Estimated by a model fitted to DFT

baddeleyite (ZrO2), Na–O complex (Na(Zr)–O(i)); ML-HSE06 (remark: shallow levels aren't counted); transition level above valence band (-3/-5) 3.1 eV